{"formula": "Sr2Zr4Ni7Pd5", "sg": "C2/m", "xc": "ML-r2SCAN meta-GGA", "estimated band gap [eV]": 0.00}
{"formula": "Cu3Mn3O8", "sg": "#212", "xc": "ML-r²SCAN+U", "estimated band gap [eV]": 0.05}
{"formula": "Li2SnTeO6", "sg": "R3", "xc": "ML-r²SCAN+rVV10", "estimated band gap [eV]": 3.13}
{"formula": "Cu6Ir4Sr5Ta5", "sg": "#216", "xc": "ML-r2SCAN meta-GGA", "estimated band gap [eV]": 0.00}
{"formula": "Mo16N21", "sg": "P-62m", "xc": "ML-DFT (PBEsol)", "estimated band gap [eV]": 0.00}
{"formula": "Al2N10", "sg": "#166", "xc": "ML-r2SCAN meta-GGA", "estimated band gap [eV]": 2.14}
{"formula": "C2H3InO5", "sg": "I-42d", "xc": "ML-r²SCAN+rVV10", "estimated band gap [eV]": 5.04}
{"formula": "HgAl2SiO6", "sg": "C2", "xc": "ML-r2SCAN meta-GGA", "estimated band gap [eV]": 2.58}